Calculated results with some random noise added

With approximate HSE06 hybrid DFT, we obtain for the C(Si)–Na(i) center in Si (remark: the host may rearrange around C_Si–Na_i(0)) a binding energy Eb for neutral pair from neutral constituents (> 0 is attractive) of -0.18 eV.

Calculations on Mg on In's site next to Mg on In's site in bixbyite In2O3 [Ia-3] with approximate HSE06 hybrid DFT (remark: the host may rearrange around Mg_In–Mg_In(+1)) yield a (+1/0) donor level above the valence band of 0.51 eV.

Calculations on the Li(Ga)–Mn(Ga) center in GaN with approximate HSE06 hybrid DFT yield a binding energy Eb for Li(Ga)^0 + Mn(Ga)^+1 -> (Li(Ga)-Mn(Ga))^+1 (> 0 is attractive) of 1.42 eV.

Calculations on the O(i)–O(i) center in alpha-quartz SiO2 with approximate HSE06 hybrid DFT yield a binding energy Eb for neutral pair from neutral constituents (> 0 is attractive) of 2.17 eV.

With approximate HSE06 hybrid DFT, we obtain for the aluminum–vacancy pair moving on the titanium sublattice in anatase TiO2 [I41/amd, no. 141] (net charge -5) (remark: The guest and the vacancy have formal charges of one sign, so they may repel, and be kept together only by the definition) a (1 0 -1) in-plane migration barrier of 2.92 eV.

With approximate r2SCAN meta-GGA, we obtain for zirconium hopping between interstitial positions in bixbyite Y2O3 [Ia-3, no. 206] (doubly positive) (remark: If the spin changes on the way, to 2 unpaired electrons, the barrier in r2SCAN could be as low as 2.01 eV; If the spin changes on the way, to 2 unpaired electrons, the barrier in HSE06 could be as low as 1.94 eV) an Em (3D) of 2.04 eV.

With approximate HSE06 hybrid DFT, we obtain for H(i) in h-BN a (+1/−1) transition level above the valence band of 3.34 eV.

With approximate HSE06 hybrid DFT, we obtain for the Al(Ge)–Si(Ge) center in alpha-quartz GeO2 [P3121, no. 152] a binding energy Eb for neutral pair from neutral constituents (> 0 is attractive) of -0.45 eV.